Estimates, from a fitted model

# ML-estimated band gap [eV]; ML-estimated highest Raman-active frequency [cm⁻¹]
CsYTe2: 2.46 160
Ca$_2$InO$_6$Sb: 4.03 731
iron tin phosphide FeSn$_4$P$_4$: 0.52 355
NbRbS$_7$Se$_2$: 1.78 490
Ba$_4$Na$_2$O$_{13}$S$_4$: 5.42 1054
lanthanum hafnium molybdenum nitride La$_2$Hf$_3$Mo$_2$N$_{10}$: 1.42 884
Mg$_5$O$_4$Se: 5.49 503
Li$_{0.4}$Zn$_{0.1}$Ge$_{1.9}$Ga$_{0.6}$N$_3$: 3.31 849
CsK2P: 1.14 164
strontium nickel molybdenum oxide Sr$_2$NiMo$_3$O$_{12}$: 2.72 944
FI (space group Cmcm): 2.13 417
strontium molybdenum thallium oxide SrMo$_2$Tl$_2$O$_8$ (space group R-3m): 3.65 882
Sr3AlH3O6: 5.53 2500
lead tin sulfide Pb$_{0.9}$Sn$_{0.1}$S: 0.51 115
Tm$_{0.5}$Y$_{0.5}$AsO$_4$: 5.60 906
RuSi$_{0.34}$Ge$_{0.66}$: 0.22 390